* (02-21)-oriented rhombohedral Lu2NaBr7 surface in #166: ML-DFT (r2SCAN) ionisation energy 7.33 eV
* (01-18)-oriented rhombohedral Mn3BaS4 surface in #166: ML-DFT (r2SCAN) ionisation energy 4.16 eV
* (010)-oriented warwickite GaMgBO4 surface: ML-r2SCAN+rVV10 ionisation energy 5.95 eV
* (10-14)-oriented rhombohedral KInC2O6 surface in #148: ML-DFT (r2SCAN) ionisation energy 6.31 eV
* (510)-oriented orthorhombic In5SbP4 surface in #36: ML-r2SCAN+rVV10 ionisation energy 5.22 eV
* (100)-oriented tetragonal MgLiKSiS4 surface in #82: ML-r2SCAN+rVV10 ionisation energy 6.34 eV
* (021)-oriented monoclinic SrRbBS3 surface in #14: ML-r2SCAN+rVV10 ionisation energy 4.57 eV
* (0001)-oriented trigonal InGeTaO6 surface in #149: ML-DFT (r2SCAN) ionisation energy 7.22 eV